{"formula": "Sc5Co2Sn", "sg": "I4/mcm", "xc": "ML-DFT (PBEsol)", "intrinsic resistivity at 300 K [uOhm cm]": 126}
{"formula": "MnAu3", "sg": "Pm-3m, No. 221", "xc": "ML-r2SCAN meta-GGA", "intrinsic resistivity at 300 K [uOhm cm]": 10.7}
{"formula": "Ti2GaN", "sg": "R-3m, No. 166", "xc": "ML-r2SCAN meta-GGA", "intrinsic resistivity at 300 K [uOhm cm]": 27.2}
{"formula": "LaPdCuZn", "sg": "R3m, No. 160", "xc": "ML-r2SCAN meta-GGA", "intrinsic resistivity at 300 K [uOhm cm]": 22.6}
{"formula": "CaAg2Si2", "sg": "I4/mmm", "xc": "ML-r2SCAN meta-GGA", "intrinsic resistivity at 300 K [uOhm cm]": 9.0}
{"formula": "HfAl10Cu7Ag6", "sg": "P4mm, No. 99", "xc": "ML-r2SCAN meta-GGA", "intrinsic resistivity at 300 K [uOhm cm]": 10.8}
{"formula": "Ca6RhPd5", "sg": "Cmmm, No. 65", "xc": "ML-r2SCAN meta-GGA", "intrinsic resistivity at 300 K [uOhm cm]": 8.3}
{"formula": "Pt17Te31", "sg": "P3m1, No. 156", "xc": "ML-r2SCAN meta-GGA", "intrinsic resistivity at 300 K [uOhm cm]": 48}
{"formula": "NdCu2Al", "sg": "P63/mmc, No. 194", "xc": "ML-r2SCAN meta-GGA", "intrinsic resistivity at 300 K [uOhm cm]": 31.8}
{"formula": "Hf3Al2N", "sg": "Immm", "xc": "ML-PBEsol+SOC", "intrinsic resistivity at 300 K [uOhm cm]": 43.4}
{"formula": "YAs4PdRh4", "sg": "C2/c", "xc": "ML-DFT (PBEsol)", "intrinsic resistivity at 300 K [uOhm cm]": 82}
{"formula": "RhPdSn2", "sg": "Pmc21, No. 26", "xc": "ML-DFT (PBEsol)", "intrinsic resistivity at 300 K [uOhm cm]": 20.1}
{"formula": "Ni9AlSn2", "sg": "P4/mmm, No. 123", "xc": "ML-r2SCAN meta-GGA", "intrinsic resistivity at 300 K [uOhm cm]": 32.2}
{"formula": "Rh2P", "sg": "Fm-3m, No. 225", "xc": "ML-r2SCAN meta-GGA", "intrinsic resistivity at 300 K [uOhm cm]": 3.84}
{"formula": "ThAu2Ga2", "sg": "I4/mmm", "xc": "ML-r2SCAN meta-GGA", "intrinsic resistivity at 300 K [uOhm cm]": 22.5}
{"formula": "IrRu3", "sg": "P63/mmc, No. 194", "xc": "ML-r2SCAN meta-GGA", "intrinsic resistivity at 300 K [uOhm cm]": 8.4}
{"formula": "Er7TaCo7Pd7", "sg": "P-62m", "xc": "ML-r2SCAN meta-GGA", "intrinsic resistivity at 300 K [uOhm cm]": 54}
{"formula": "AuSnBe", "sg": "Cmcm, No. 63", "xc": "ML-r2SCAN meta-GGA", "intrinsic resistivity at 300 K [uOhm cm]": 13.9}
{"formula": "Rh4Zn3Si", "sg": "P4/mmm", "xc": "ML-DFT (PBEsol)", "intrinsic resistivity at 300 K [uOhm cm]": 4.8}
{"formula": "Zr2NbTe3Au", "sg": "P1, No. 1", "xc": "ML-r2SCAN meta-GGA", "intrinsic resistivity at 300 K [uOhm cm]": 108}
{"formula": "In2Ga4Al", "sg": "Cmmm, No. 65", "xc": "ML-r2SCAN meta-GGA", "intrinsic resistivity at 300 K [uOhm cm]": 12.4}
{"formula": "TiV2Pt", "sg": "Ama2, No. 40", "xc": "ML-r2SCAN meta-GGA", "intrinsic resistivity at 300 K [uOhm cm]": 43.8}
{"formula": "ReMnIr6", "sg": "P4/mmm, No. 123", "xc": "ML-DFT (PBEsol)", "intrinsic resistivity at 300 K [uOhm cm]": 14.8}
{"formula": "Ta2MnCoRu4", "sg": "Cmmm, No. 65", "xc": "ML-r2SCAN meta-GGA", "intrinsic resistivity at 300 K [uOhm cm]": 29.1}